Neural-network predictions for materials that may not exist (not simulated directly):

compound & space group & functional & elastic modulus c$_{44}$ [GPa] \\
\hline
Sn-Ir-Pd-Ru compound Sn$_{3}$Ir$_{7}$PdRu & Pm & ML-r²SCAN+U & 95.8 \\